According to ML-DFT-r2SCAN, Zn2TiO4 in Fd-3m has a shear modulus of elasticity of 62 GPa. At the ML-r2SCAN+rVV10 with HSE06 band edges level, the Hf(0001)/delafossite-type CuAlO2(01−12) interface shows an n-SBH of 1.59 eV. At the ML-r2SCAN+rVV10 level, C8HIr4O2Cs in #14 shows an effective hole mass of 1.11 m_0. At the ML-r2SCAN+rVV10 level, the (33-1) surface of (NO)Cl·4HF in Cc shows an E_surf of 0.19 J m-2.